Surrogate-model predictions

{"compound": "bixbyite In₂O₃", "system": "complex formed by an Al dopant on an In site and a Be dopant on an In site (AlIn–BeIn)", "method": "ML-estimated hybrid DFT (HSE06)", "remark": "shallow levels aren't counted", "transition level above valence band (+2/+1) [eV]": 0.49}
{"compound": "fluorite CeO₂", "system": "complex formed by a B dopant on a Ce site and a Ce monovacancy (BCe–VCe)", "method": "ML-hybrid DFT (HSE06)", "remark": "shallow levels aren't counted", "transition level above valence band (0/-1) [eV]": 1.14}
{"compound": "rutile TiO2", "space_group": "P42/mnm", "system": "F on O's site next to S on O's site", "method": "estimated hybrid DFT (HSE06)", "remark": "shallow levels aren't counted", "transition level above valence band (+3/+1) [eV]": 1.5}
{"compound": "diamond (C)", "system": "complex formed by Cl at a substitutional site and P at a substitutional site (ClC–PC)", "method": "estimated hybrid DFT (HSE06)", "remark": "shallow levels aren't counted", "transition level above valence band (+1/0) [eV]": 2.96}
{"compound": "h-BN", "space_group": "P6₃/mmc, No. 194", "system": "complex formed by a C dopant on a N site and a W dopant on a B site (CN–WB)", "method": "estimated hybrid DFT (HSE06)", "remark": "shallow levels aren't counted", "transition level above valence band (0/-1) [eV]": 5.16}
{"compound": "alpha-quartz SiO2", "space_group": "P3221", "system": "As on O's site next to interstitial F", "method": "estimated hybrid DFT (HSE06)", "remark": "shallow levels aren't counted", "transition level above valence band (-1/-2) [eV]": 5.33}
{"compound": "wurtzite BeO", "space_group": "P6₃mc, No. 186", "system": "complex formed by the C interstitial and the H interstitial (Cᵢ–Hᵢ)", "method": "ML-predicted hybrid DFT (HSE06)", "remark": "shallow levels aren't counted", "transition level above valence band (+3/+1) [eV]": 2.33}
{"compound": "AlN", "system": "complex formed by a Ta dopant on an Al site and a Te dopant on a N site (TaAl–TeN)", "method": "ML-hybrid DFT (HSE06)", "remark": "shallow levels aren't counted", "transition level above valence band (+4/+3) [eV]": 0.07}